a-Nb18Hf9.6Ta2.4O70.1 by ML-r2SCAN+rVV10 (remark: a learned potential made the glass) => energy of formation from the elements -3.11 eV/atom
amorphous Si60Ta27Sb13 oxide by ML-r2SCAN+rVV10 (remark: a learned potential made the glass) => energy of formation from the elements -2.79 eV/atom
a-W2SiH (3.318 g/cm3) by ML-r2SCAN+rVV10 (remark: a learned potential made the glass) => energy of formation from the elements 0.42 eV/atom
a-BaSiSe (atomic ratio Ba:Si:Se = 37:31:32) by ML-r2SCAN+rVV10 (remark: a learned potential made the glass) => energy of formation from the elements -1.20 eV/atom
amorphous MoCoTi alloy (atomic ratio Mo:Co:Ti = 61:30:9) by ML-r²SCAN (remark: a learned potential made the glass) => energy of formation from the elements 0.23 eV/atom
amorphous Co88Ti9Ga3 by ML-r²SCAN (remark: a learned potential made the glass) => energy of formation from the elements 0.03 eV/atom
a-InGeSbTe (atomic ratio In:Ge:Sb:Te = 15:25:52:8) by ML-r2SCAN+rVV10 (remark: a learned potential made the glass) => energy of formation from the elements 0.06 eV/atom
amorphous Ta36Te33W26Ti5 oxide by ML-r2SCAN+rVV10 (remark: a learned potential made the glass) => energy of formation from the elements -2.24 eV/atom
amorphous Sb19Te27Se54 by ML-r2SCAN+rVV10 (remark: a learned potential made the glass) => energy of formation from the elements -0.03 eV/atom
a-In25.9Sn5.6Zn4.8Ga3.6O60.2 by ML-r2SCAN+rVV10 (remark: a learned potential made the glass) => energy of formation from the elements -1.77 eV/atom
a-InGaGeTe (atomic ratio In:Ga:Ge:Te = 24:23:19:34) by ML-r2SCAN+rVV10 (remark: a learned potential made the glass) => energy of formation from the elements -0.12 eV/atom
a-GeSbSeS (atomic ratio Ge:Sb:Se:S = 21:20:8:51) by ML-r2SCAN+rVV10 (remark: a learned potential made the glass) => energy of formation from the elements -0.21 eV/atom
a-GeSiTeSe (atomic ratio Ge:Si:Te:Se = 24:36:14:26) by ML-r2SCAN+rVV10 (remark: a learned potential made the glass) => energy of formation from the elements -0.03 eV/atom
a-SnTeSe (atomic ratio Sn:Te:Se = 13:76:11) by ML-r2SCAN+rVV10 (remark: a learned potential made the glass) => energy of formation from the elements 0.02 eV/atom
a-Ta23.6Ca8.7O67.7 by ML-r2SCAN+rVV10 (remark: a learned potential made the glass) => energy of formation from the elements -3.14 eV/atom
a-InKSe (atomic ratio In:K:Se = 55:5:40) by ML-r2SCAN+rVV10 (remark: a learned potential made the glass) => energy of formation from the elements -0.44 eV/atom
a-La27.2Mg8.1Hf2.8Zr2.4O59.4 by ML-r2SCAN+rVV10 (remark: a learned potential made the glass) => energy of formation from the elements -3.55 eV/atom
a-Hf–Zr–O–N (31.7 at.% Hf, 8.4 at.% Zr, 19.2 at.% O and 40.7 at.% N) by ML-r2SCAN+rVV10 (remark: a learned potential made the glass) => energy of formation from the elements -2.36 eV/atom
a-GeAsS (atomic ratio Ge:As:S = 61:24:15) by ML-r2SCAN+rVV10 (remark: a learned potential made the glass) => energy of formation from the elements 0.05 eV/atom
amorphous Nb60Li31P9 oxide by ML-r2SCAN+rVV10 (remark: a learned potential made the glass) => energy of formation from the elements -2.74 eV/atom
amorphous Ge12S48Te40 by ML-r2SCAN+rVV10 (remark: a learned potential made the glass) => energy of formation from the elements -0.01 eV/atom
a-LaBiS (atomic ratio La:Bi:S = 54:29:17) by ML-r2SCAN+rVV10 (remark: a learned potential made the glass) => energy of formation from the elements -1.18 eV/atom
a-Ti18.9Al12.9Ta3.1O65 by ML-r2SCAN+rVV10 (remark: a learned potential made the glass) => energy of formation from the elements -3.24 eV/atom
a-Al16Hf14.1Sc7.1O62.8 by ML-r2SCAN+rVV10 (remark: a learned potential made the glass) => energy of formation from the elements -3.55 eV/atom
amorphous Si42B39Zr19 oxide by ML-r2SCAN+rVV10 (remark: a learned potential made the glass) => energy of formation from the elements -2.92 eV/atom
a-SbTeSe (atomic ratio Sb:Te:Se = 24:54:22) by ML-r2SCAN+rVV10 (remark: a learned potential made the glass) => energy of formation from the elements -0.01 eV/atom
a-Si28.2Al3.8La2.4O65.6 by ML-r2SCAN+rVV10 (remark: a learned potential made the glass) => energy of formation from the elements -3.05 eV/atom
a-YSiP (atomic ratio Y:Si:P = 29:55:16) by ML-r²SCAN (remark: a learned potential made the glass) => energy of formation from the elements -0.49 eV/atom
a-GeSiTeSe (atomic ratio Ge:Si:Te:Se = 38:23:26:13) by ML-r2SCAN+rVV10 (remark: a learned potential made the glass) => energy of formation from the elements 0.04 eV/atom
amorphous Hf93Cu7 oxide by ML-r2SCAN+rVV10 (remark: a learned potential made the glass) => energy of formation from the elements -3.62 eV/atom
a-Si22.8Lu5.5P3.4Al2.4O65.9 by ML-r2SCAN+rVV10 (remark: a learned potential made the glass) => energy of formation from the elements -3.03 eV/atom
amorphous As25Sr3Sn5Se67 by ML-r2SCAN+rVV10 (remark: a learned potential made the glass) => energy of formation from the elements -0.12 eV/atom